# Surrogate-model predictions for real and hypothetical materials (not simulated directly)

Calculations on glassy Ti$_{0.57}$Nb$_{0.28}$Sc$_{0.12}$Zr$_{0.03}$O$_x$ with ML-r2SCAN meta-GGA (remark: a learned potential made the glass) yield a static relative permittivity ε$_r$ of 27.7.
With an ML model of a dielectric-dependent hybrid+SOC, we obtain for SrZr$_x$Hf$_{1-x}$O$_3$ (x = 0.75)/BaSnO$_3$ grown on Sr$_{0.5}$Pb$_{0.5}$Hf$_{0.75}$Sn$_{0.25}$O$_3$(001) (remark: this method failed a lab check) a valence band offset (first layer relative to the second layer) of 0.04 eV.
With ML-r²SCAN+rVV10 with HSE06 band edges, we obtain for P-31m SrSb2O6(11-20) on Fm-3m CaF2(111) a valence band offset (film relative to the substrate) of 1.51 eV.
With ML-r²SCAN with HSE06 band edges, we obtain for Cl substituting for O (Cl$_\text{O}$) in tellurium dioxide (TeO$_2$) (space group P2$_1$2$_1$2$_1$) (remark: further charges may be stable) an E(0/+) - E$_{VBM}$ of 2.93 eV.
Calculations on the (112) facet of K$_2$HfS$_3$ (space group P$\bar{1}$) with ML-r2SCAN meta-GGA yield an ionization potential of 4.75 eV.
With ML-r2SCAN meta-GGA, we obtain for ZrCuPd (space group P-62m) a formation energy of -0.48 eV per atom.
With ML-r2SCAN meta-GGA, we obtain for GaSb(110) covered by YTe an energy per unit interface area of -0.10 J/m2.
With ML-r2SCAN meta-GGA, we obtain for the (10$\bar{1}$7) facet of Sr$_9$Cu$_3$Pd$_2$Pt$_4$ (space group R3) an electron work function of 2.61 eV.
With ML-r²SCAN+rVV10, we obtain for Ti$_4$O$_5$(001)/InP(110) (remark: this method failed a lab check) a work per unit area to separate the interface into two free surfaces of 1.15 J/m2.
Calculations on glassy W$_{0.65}$Sr$_{0.27}$Zn$_{0.08}$O$_x$ with ML-r2SCAN meta-GGA (remark: a learned potential made the glass) yield a static relative permittivity ε$_r$ of 10.3.
Calculations on Mn6VO12 (space group R-3) with ML-r2SCAN meta-GGA yield a shear modulus of elasticity of 72 GPa.
Calculations on a film of Pd(111) on ZrSi(111) (FeB type) with ML-r²SCAN+rVV10 (remark: this method failed a lab check) yield a reversible work per unit area to separate the interface into two free surfaces of 4.33 J/m2.